Output of a DFT surrogate for real and hypothetical materials (not calculations):

Q: What does ML-r2SCAN meta-GGA give for Au<sub>3</sub>Pd<sub>8</sub>Sn<sub>4</sub>CuCr<sub>3</sub> in P4/mmm?
A: The modulus of rigidity (G) is 36.3 GPa.

Task: estimate the ML-r2SCAN with HSE06 band edges result for the ScGa<sub>3</sub>/β-Ga<sub>2</sub>O<sub>3</sub> (010) contact (remark: this method failed a lab check).
Answer: electron barrier height 0.07 eV

Q: What does ML-r2SCAN meta-GGA give for a neutral Cr vacancy in Cr3Al13 in R3c (Cr-rich)?
A: The defect formation enthalpy ΔH<sub>f</sub> is 1.16 eV.

Q: What does ML-DD-RSH-CAM give for N on S's site in Cu2AlBS4 in I-4 (remark: further charges may be stable)?
A: The (0/-) CTL above the VBM is 1.25 eV.

Task: estimate the ML-r2SCAN+rVV10 result for ordered Cs<sub>3</sub>NbTe<sub>0.5</sub>Se<sub>0.5</sub>S<sub>3</sub> in I4/mmm.
Answer: modulus of rigidity (G) 7.1 GPa

Q: What does ML-r2SCAN meta-GGA give for Be<sub>4</sub>FeSi in P2/m?
A: The bulk modulus B is 168 GPa.

Task: estimate the ML-HSE06 hybrid DFT result for PuYCs<sub>2</sub>O<sub>4</sub> in P2/m.
Answer: estimated band gap E<sub>g</sub> 1.82 eV

Task: estimate the ML-r2SCAN+rVV10 with HSE06 band edges result for AgBr (100) [Fm-3m] on CrSi<sub>2</sub> (10-10) [P6<sub>2</sub>22].
Answer: valence band lineup (film measured from the substrate) -1.02 eV

Task: estimate the ML-r2SCAN+rVV10 result for La<sub>12</sub>Sb<sub>5</sub>Te<sub>5</sub>Au<sub>2</sub> in C2/m.
Answer: modulus of rigidity (G) 28.3 GPa

Task: estimate the ML-r2SCAN+rVV10 with HSE06 band edges result for the Pd (111)–YVO<sub>4</sub> (110) (zircon type) interface.
Answer: electron barrier height 0.76 eV

Task: estimate the ML-r2SCAN+rVV10 result for La<sub>3</sub>BaSbTe<sub>3</sub> in P6<sub>3</sub>mc.
Answer: modulus of rigidity (G) 26.2 GPa

Q: What does ML-r2SCAN meta-GGA give for the (110) surface of Mn3Al3Cr3Fe2Ge in P422?
A: The surface formation energy is 1.79 J m⁻².

Task: estimate the ML-HSE06 hybrid DFT result for CuPN<sub>2</sub> in P2<sub>1</sub>/c.
Answer: estimated band gap E<sub>g</sub> 3.24 eV

Task: estimate the ML-r2SCAN+rVV10 result for In<sub>7</sub>AuGe<sub>8</sub>Ag<sub>20</sub> in Cm.
Answer: modulus of rigidity (G) 21.1 GPa

Q: What does ML-r2SCAN meta-GGA give for Ni<sub>12</sub>WGe<sub>3</sub> in Im-3m?
A: The estimated band gap E<sub>g</sub> is 0.00 eV.

Task: estimate the ML-r2SCAN meta-GGA result for glassy gallium tin titanium oxide (Ga<sub>0.48</sub>Sn<sub>0.37</sub>Ti<sub>0.15</sub>O<sub>1.76</sub>) (remark: a learned potential made the glass).
Answer: low-frequency dielectric constant 14.3

Task: estimate the ML-HSE06 hybrid DFT result for CaZnSeS in P6<sub>3</sub>mc.
Answer: estimated band gap E<sub>g</sub> 3.06 eV

Task: estimate the ML-r2SCAN+rVV10 with HSE06 band edges result for Ag(111) on Si2N2O(010) (sinoite structure).
Answer: electron barrier height 4.32 eV

Q: What does ML-r2SCAN meta-GGA give for Nd<sub>3</sub>Si<sub>2</sub>Se<sub>8</sub>I in C2/c (remark: without LO-TO splitting)?
A: The highest phonon wavenumber at q = 0 (without LO–TO splitting) is 459 cm^-1.

Task: estimate the ML-r2SCAN meta-GGA result for the (50-1) surface of Ag2P7 in C2/m (from the bulk band edges).
Answer: valence band maximum below the vacuum level 5.08 eV

Q: What does ML-HSE06 hybrid DFT give for MgCoP4O12 in C2/c?
A: The estimated band gap E<sub>g</sub> is 5.09 eV.

Q: What does ML-r2SCAN meta-GGA give for the CuAl/AlP (110) contact?
A: The interfacial energy per unit area (γ<sub>int</sub>) is 1.28 J m⁻².

Task: estimate the ML-r2SCAN on a learned potential's paths result for C vacancy diffusion in DyTbC<sub>4</sub> in C2/m (path: the easiest).
Answer: diffusion barrier 1.39 eV

Task: estimate the ML-r2SCAN meta-GGA result for BiAu<sub>3</sub> in C2.
Answer: modulus of rigidity (G) 14.4 GPa